Calculated results with some random noise added

Calculations on a Mg_Hf substitution in monoclinic HfO2 with approximate HSE06 (remark: the host may rearrange around Mg_Hf(+1)) yield a transition level above valence band (+1/0) of 0.5 eV.
With approximate HSE06, we obtain for a complex of N on the As site and N on the As site in zinc-blende GaAs in F-43m a neutral binding energy of -0.41 eV.
With approximate HSE06, we obtain for mobile interstitial F in charge state +1 in BeO (wurtzite) (remark: At the highest saddle the closed shell isn't the lowest electronic state) a migration barrier (in all three dimensions) of 2.69 eV.
Calculations on a vacancy left by a missing O atom adjacent to a vacancy on the O sublattice in quartz-type GeO2 with approximate HSE06 (remark: v_O–v_O(+4) may not be converged; v_O–v_O(+2) may not be converged) yield a +4/+2 thermodynamic level (from VBM) of 2.2 eV.
Calculations on Fe migration by the interstitial mechanism in WS2 in P63/mmc (bulk 2H, charge +1, unpaired electrons: 3) with approximate r2SCAN yield a long-range migration barrier (within the (0 0 1) plane) of 0.34 eV.
Calculations on La substituting for Zr in Hf0.5Zr0.5O2 in hafnia's polar orthorhombic form, with Hf and Zr in alternate (001) planes with approximate HSE06 (remark: the host may rearrange around La_Zr(+1)) yield a ε(+1/0) measured down from the conduction band edge of 4.35 eV.
With approximate HSE06, we obtain for S on N's site next to interstitial H in cubic BN (remark: S_N–H_i(+2) is lower with its parts further apart) a +2/0 ionization level above the VBM of 2.66 eV.
With approximate HSE06, we obtain for La on Ca's site next to interstitial H in fluorite CaF2 (remark: La_Ca–H_i(+2) is lower with its parts further apart) a +2/0 charge-state transition energy above the VBM of 4.52 eV.
Calculations on substitutional Zr on the La site directly beside the O vacancy in hexagonal La2O3 in P-3m1 with approximate HSE06 (remark: a level of Zr_La(0) may be missing) yield a binding energy in the neutral charge state of 0 eV.
With approximate r2SCAN, we obtain for diffusion of tantalum-site vanadium via tantalum vacancies in TaC in #225 (rock-salt) (remark: The lowest form has the vacancy as far from the guest as the definition allows, so they may repel, and be kept together only by the definition) a migration barrier (in all three dimensions) of 4.73 eV.
With approximate HSE06, we obtain for a nearest-neighbor pair of P on the C site and N on the C site in 4H-SiC a binding energy (positive if they attract) (N_C(+1) + P_C(+1) + 2 e⁻ → N_C–P_C(0)) of 0.97 eV.
Calculations on Ge migration by the interstitial mechanism in MgO in Fm-3m (rock-salt, charge 0) with approximate HSE06 yield a migration barrier (within the (1 1 1) plane) of 0.39 eV.
Calculations on the C_O-Cl_O pair in sapphire (Al2O3) with approximate HSE06 (remark: C_O–Cl_O(-1) has rearranged away from the named sites) yield a 0/-1 charge-state transition energy above the VBM of 4.48 eV.
Calculations on the Al_Zn substitutional defect in the first coordination shell of a single Te vacancy in ZnTe in F-43m with approximate HSE06 (remark: the host may rearrange around Al_Zn–v_Te(-1); Al_Zn–v_Te can rearrange into a lower defect; v_Te can rearrange into a lower defect) yield a pair binding energy for a Fermi level at the conduction band's bottom of 2.25 eV.
Calculations on Al at a Si site next to a F atom occupying an O site in zircon, ZrSiO4 with approximate HSE06 yield a complex binding energy, Al_Si(-1) + F_O(0) → Al_Si–F_O(-1) of 0.55 eV.
With approximate HSE06, we obtain for a nearest-neighbor pair of substitutional W on the In sublattice and Ga at a Zn site in InGaZnO4 in P2/m (an ordered alloy) a neutral complex dissociation energy of -0.56 eV.
With approximate HSE06, we obtain for the 1NN complex of Ga on the Si sublattice with an interstitial Li atom in silicon a binding energy (positive if they attract) (Fermi level at the conduction band's bottom) of 0.62 eV.
Calculations on a vacant Ga site beside Cd at a Ga site in wurtzite GaN with approximate HSE06 (remark: Cd_Ga–v_Ga can rearrange into a lower defect) yield an association energy for Cd_Ga(-1) + v_Ga(-1) → Cd_Ga–v_Ga(-2) of 0.02 eV.
With approximate HSE06, we obtain for a nearest-neighbor pair of a vacancy on the Cd site and a P atom occupying a Te site in zinc-blende CdTe (remark: the host may rearrange around P_Te–v_Cd(0); P_Te–v_Cd can rearrange into a lower defect) a binding energy in the neutral charge state of 0.74 eV.
Calculations on a complex of C in place of one Ge atom and the Ge vacancy in germanium with approximate HSE06 yield a thermodynamic charge transition level (-1/-2) from the valence band of 0.37 eV.
With approximate HSE06, we obtain for Ru_i in the 0 charge state in ZnS (zinc-blende, unpaired electrons: 2) an energy barrier for diffusion (excluding formation) (in all three dimensions) of 0.77 eV.
With approximate r2SCAN, we obtain for Ti in interstitial configuration, q = +4 in bixbyite In2O3 (remark: In r2SCAN a form with the displaced host atom further from the guest, or the host further rearranged, lies up to 0.2 eV below the lowest compact form) a rate-limiting migration barrier (in all three dimensions) of 1.83 eV.
Calculations on B_i in Al (fcc) with approximate r2SCAN yield a kinetic barrier to long-range diffusion (in all three dimensions) of 1.2 eV.
With approximate HSE06, we obtain for the Ge-on-Si substitution adjacent to one B atom in place of a host Si atom in α-quartz SiO2 a fixed-charge binding energy for B_Si(0) + Ge_Si(0) → B_Si–Ge_Si(0) of -0.03 eV.
Calculations on a nearest-neighbor pair of Zn substituting for Ga and substitutional Si on the Ga sublattice in monoclinic Ga2O3 with approximate HSE06 yield a binding energy of the neutral pair of 4 eV.
Calculations on a complex of La on the Zr site and a Nb_Zr substitution in baddeleyite (ZrO2) with approximate HSE06 yield an energy lowering upon pairing, La_Zr(0) + Nb_Zr(+1) → La_Zr–Nb_Zr(+1) of 0.18 eV.
Calculations on Na substituting for Sr next to the Sr monovacancy in tetragonal SrTiO3 with approximate HSE06 (remark: sensitive to the host's soft mode; the perfect host can distort, which the reference lacks; the host may rearrange around Na_Sr–v_Sr(0)) yield a ε(0/-3) referenced to the valence band edge of 0.59 eV.
Calculations on a single Sb atom replacing Si next to substitutional P on the Ge site in SiGe, ordered as zinc blende (the real alloy is random) with approximate HSE06 yield a binding energy (positive if they attract) (Fermi level at the conduction band's bottom) of 0.58 eV.
Calculations on Cl on S's site next to a vacancy of Mo in 2H-MoS2 in P63/mmc with approximate HSE06 yield a fixed-charge binding energy for Cl_S(0) + v_Mo(-2) → Cl_S–v_Mo(-2) of 2.32 eV.
With approximate HSE06, we obtain for the P_In-V_In complex in zinc-blende InP (remark: P_In–v_In can rearrange into a lower defect; v_In can rearrange into a lower defect) a pair binding energy (P_In(+2) + v_In(-2) → P_In–v_In(0)) of 1.29 eV.